Estimated by a model fitted to DFT

crystal & functional & remark & work of interfacial separation [J/m^2] \\
\hline
R3̄m B₆P (011̄2) with a P6₃/mmc Ti₃SiC₂ (0001) overlayer & ML-estimated r2SCAN+rVV10 & this method failed a lab check: work of separation & 5.37 \\
I4̄2d MgGeAs₂ (001) with an I4/mmm Ba₂ZnN₂ (001) overlayer & ML-estimated r2SCAN+rVV10 & - & 1.68 \\
Amm2 KNbO₃ (100) with a Fm3̄m SrF₂ (110) overlayer & ML-estimated r2SCAN+rVV10 & - & 0.42 \\
P6₃mc MoN (112̄0) with a Pm3̄m ThRh₃ (111) overlayer & ML-estimated r2SCAN+rVV10 & - & 4.13 \\
Fm3̄m Cs₂TeCl₆ (110) with a Fm3̄m SrF₂ (110) overlayer & ML-estimated r2SCAN+rVV10 & - & 0.19 \\
I4/mmm SnF₄ (001) with an I4̄2d MgGeAs₂ (001) overlayer & ML-estimated r2SCAN+rVV10 & - & 0.71 \\
P6̄m2 MoP (101̄0) with a P4/mmm CuAu (101) overlayer & ML-estimated r2SCAN+rVV10 & - & 2.35 \\
P4/nmm TaMoN(001) on R-3m Bi2GeTe4(0001) & ML-estimated r2SCAN+rVV10 & this method failed a lab check: work of separation & 0.74 \\